{"compound": "Be2SiC2", "space_group": "No. 115", "method": "ML-r²SCAN", "static dielectric constant κ": 14.8}
{"compound": "Na2MgPdV2O12S", "space_group": "No. 9", "method": "ML-PBE0", "static dielectric constant κ": 9.1}
{"compound": "Ga2CuO4", "space_group": "No. 6", "method": "ML-r2SCAN+U and HSE06", "static dielectric constant κ": 11.7}
{"compound": "Cd3Li4Sb6O20", "space_group": "No. 12", "method": "ML-r²SCAN", "static dielectric constant κ": 12.1}
{"compound": "WYZn2O6", "space_group": "No. 166", "method": "ML-r2SCAN+U and HSE06", "static dielectric constant κ": 34.7}
{"compound": "Mg4VO5", "space_group": "P-3m1", "method": "ML-r2SCAN+U, with HSE06's ε∞", "static dielectric constant κ": 9.6}
{"compound": "KAlH4P4O14", "space_group": "P-1", "method": "ML-r2SCAN and r2SCAN+rVV10", "static dielectric constant κ": 5.45}
{"compound": "MoHfBa2O6", "space_group": "No. 139", "method": "ML-r2SCAN+U, with HSE06's ε∞", "static dielectric constant κ": 29.2}